ML estimates for known or invented materials

ML-r²SCAN and HSE06 predicts that CaCeN2 (R-3m) has a static relative permittivity of 43.

ML-r2SCAN gives BaMgAsF (P4/nmm) a static relative permittivity of 13.

ML-r2SCAN predicts that Sr4Al6O12S (Cccm) has a static relative permittivity of 9.

ML-r²SCAN+U, with HSE06's ε∞ gives Ca2FeAlS5 (calcium iron aluminum sulfide) (Ima2) a static relative permittivity of 15.

ML-r2SCAN gives CaCl2 (Pnma) a static relative permittivity of 7.

ML-r2SCAN predicts that Ga4 Ge1 Sb2 Se1 (I-42m) has a static relative permittivity of 17.

ML-r²SCAN and r²SCAN+rVV10 gives Ba3 S1 Se2 (P-3m1) a static relative permittivity of 12.

ML-r2SCAN gives Si3Sb4 (P63/m) a static relative permittivity of 16.

ML-r2SCAN predicts that NASICON-type NaTi2(AsO4)3 has a static relative permittivity of 16.

ML-r2SCAN gives Ba2FeTaO6 (Fm-3m) a static relative permittivity of 51.

ML-r²SCAN and r²SCAN+rVV10 gives LuPO4 (R-3m) a static relative permittivity of 9.

ML-r²SCANh predicts that CaMgSnO4 (calcium magnesium tin oxide) (P21/c) has a static relative permittivity of 12.

ML-r2SCAN gives NdYSc2O6 (P42mc) a static relative permittivity of 28.

ML-r2SCAN gives Mg4HgS5 (C2/m) a static relative permittivity of 22.

ML-r²SCAN and HSE06 gives LuRuO4 (P-1) a static relative permittivity of 25.

ML-r²SCAN and r²SCAN+rVV10 predicts that ordered K2Ge2Se3.75S1.25 (Cmcm) has a static relative permittivity of 8.

ML-B3LYP gives NaGdTi15O32 (Pmm2) a static relative permittivity of 27.

ML-r²SCAN+U and PBEsol+U gives NiIn2O4 (nickel indium oxide) (I41/amd) a static relative permittivity of 11.

ML-r²SCAN+rVV10 predicts that Mg3Cr3SnSO16 (P-1) has a static relative permittivity of 9.

ML-r²SCAN and r²SCAN+rVV10 gives Ge2 Se6 Te1 (P-43m) a static relative permittivity of 12.

ML-r2SCAN gives Tl6MoO12 (thallium molybdenum oxide) (R-3) a static relative permittivity of 52.

ML-r²SCAN+U and HSE06 gives HfSb4O12 (I4/mmm) a static relative permittivity of 13.

ML-r2SCAN predicts that Ba2 La1 O14 Si2 Tl1 W2 (P-1) has a static relative permittivity of 14.

ML-r2SCAN gives K2MoO4 (C2/m) a static relative permittivity of 7.

ML-r2SCAN gives Ba3MoO6 (barium molybdenum oxide) (Cmc21) a static relative permittivity of 12.

ML-r2SCAN gives CaTi(AlO3)2 (R-3) a static relative permittivity of 14.

ML-r²SCAN0 predicts that BeAl10O16 (R3m) has a static relative permittivity of 8.

ML-r2SCAN predicts that Cu4TiSe4 (I-42m) has a static relative permittivity of 11.

ML-HSE06 gives Ag7 Al2 B2 O8 Sb1 Te3 (Cm) a static relative permittivity of 13.

ML-r²SCAN and r²SCAN+rVV10 predicts that SnGeSe3 (P21/c) has a static relative permittivity of 26.

ML-r²SCAN and r²SCAN+rVV10 gives Tl2InTaS5 (thallium indium tantalum sulfide) (P3221) a static relative permittivity of 31.

ML-HSE06 gives C2 Mg1 O5 (Cm) a static relative permittivity of 4.8.